Compound, Symmetry, Method, Result
vanadyl selenite (VO(SeO₃)), "P2₁/c, No. 14", ML-r2SCAN+U, estimated volume deformation potential of the band gap a_V 3.13 eV
C₆H₁₅Cl₃O₇, "P2₁, No. 4", ML-r2SCAN+rVV10, estimated minimum vertical gap between the valence and conduction bands 5.17 eV